# Values estimated by a neural network for materials that may not exist (not first-principles results)

We ran ML-DFT (r2SCAN) on amorphous SiO2/HfO2 with an oxide layer of 75% Y and 25% Ho (remark: a learned potential made the glass; this method failed a lab check; the HfO2 is largely crystalline) and found that its threshold shift is -0.377 V.
We ran ML-DFT (r2SCAN) on amorphous SiO2/HfO2 with an oxide layer of 75% Nb and 25% Pa (remark: a learned potential made the glass; this method failed a lab check; the HfO2 is largely crystalline) and found that its threshold shift is -0.216 V.
We ran ML-DFT (r2SCAN) on an amorphous SiO2/HfO2 stack with an oxide layer whose cations are 50% uranium and 50% zirconium (remark: a learned potential made the glass; this method failed a lab check; the HfO2 is largely crystalline) and found that its threshold shift is -0.174 V.
When an amorphous SiO2/HfO2 stack with an oxide layer whose cations are 50% lanthanum and 50% uranium is calculated with ML-DFT (r2SCAN) (remark: a learned potential made the glass; this method failed a lab check; the HfO2 is largely crystalline), the threshold shift is -0.327 V.
We ran ML-DFT (r2SCAN) on an amorphous SiO2/HfO2 stack with an oxide layer whose cations are 75% protactinium and 25% yttrium (remark: a learned potential made the glass; this method failed a lab check; the HfO2 is largely crystalline) and found that its threshold shift is -0.178 V.
When a-SiO2/GeO_x/a-HfO2 (3.6×10¹⁴ Ge atoms/cm² in the interlayer) is calculated with ML-DFT (r2SCAN) (remark: a learned potential made the glass; this method failed a lab check; the HfO2 is largely crystalline), the threshold shift is -0.060 V.
We ran ML-DFT (r2SCAN) on an amorphous SiO2/HfO2 stack with an oxide layer whose cations are 50% technetium and 50% gadolinium (remark: a learned potential made the glass; this method failed a lab check; the HfO2 is largely crystalline) and found that its threshold shift is -0.310 V.
When the a-SiO2/a-HfO2 interface with Ac–Ra oxide interlayer (cation ratio 50:50, total cation dose 3.6×10¹⁴ cm⁻²) is calculated with ML-DFT (r2SCAN) (remark: a learned potential made the glass; this method failed a lab check; the HfO2 is largely crystalline), the threshold shift is -0.861 V.
We ran ML-DFT (r2SCAN) on an amorphous SiO2/HfO2 stack with an oxide layer whose cations are 75% neodymium and 25% yttrium (remark: a learned potential made the glass; this method failed a lab check; the HfO2 is largely crystalline) and found that its threshold shift is -0.545 V.
When an amorphous SiO2/HfO2 stack with an oxide layer whose cations are 75% boron and 25% scandium is calculated with ML-DFT (r2SCAN) (remark: a learned potential made the glass; this method failed a lab check; the HfO2 is largely crystalline), the threshold shift is -0.187 V.
When an amorphous SiO2/HfO2 stack with an oxide layer whose cations are 75% indium and 25% niobium is calculated with ML-DFT (r2SCAN) (remark: a learned potential made the glass; this method failed a lab check; the HfO2 is largely crystalline), the threshold shift is -0.121 V.
We ran ML-DFT (r2SCAN) on an amorphous SiO2/HfO2 stack with an oxide layer whose cations are 75% actinium and 25% zirconium (remark: a learned potential made the glass; this method failed a lab check; the HfO2 is largely crystalline) and found that its threshold shift is -0.507 V.